Machine-learning estimates, not calculations

| Crystal | Case | Theory | Remark | E(3+/2+) - E_VBM [eV] |
|---|---|---|---|---|
| m-hafnium oxide | complex formed by lithium on the hafnium site and interstitial nitrogen (Li_Hf–Nᵢ) | estimated HSE06 | shallow levels aren't counted | 0.51 |